Estimates for ideal, clean interfaces

Crystal, Theory, Remark, Ideal work of separation (W_sep) [J m⁻²]
P-3m1 Co2AlSi2(01-11) on P-421m BaTe3(001), ML-estimated r²SCAN+rVV10, this method failed a lab check: work of separation, 1.27
magnesium iodide (01-11)/magnesium stannide (110) interface, ML-estimated r²SCAN+rVV10, -, 0.29